Rough figures, taken from calculations and perturbed at random

α-Al2O3 [R-3c], Cl in place of one O atom next to an extra, interstitial O atom by approximate HSE06 => binding energy of the complex formed via Cl_O(+1) + O_i(+1) → Cl_O–O_i(+2) 0.24 eV
monoclinic HfO2, Ti_Hf-Y_Hf pair by approximate HSE06 (remark: the host may rearrange around Ti_Hf–Y_Hf(+1)) => binding energy (positive if they attract) (Ti_Hf(+1) + Y_Hf(0) → Ti_Hf–Y_Hf(+1)) 0.42 eV
diamond cubic Si, complex of Bi on the Si sublattice and the Pt-on-Si substitution at nearest-neighbour separation by approximate HSE06 => pair binding energy (Bi_Si(+1) + Pt_Si(-1) → Bi_Si–Pt_Si(0)) 0.3 eV
4H-SiC, Ge on the Si sublattice adjacent to substitutional Al on the Si site by approximate HSE06 => binding energy (positive if they attract) (between neutral defects) -0.26 eV
HfZrO4 [Pc], Ga on Hf's site next to Y on Hf's site, an ordered alloy by approximate HSE06 => binding energy (positive if they attract) (Ga_Hf(-1) + Y_Hf(-1) → Ga_Hf–Y_Hf(-2)) -0.24 eV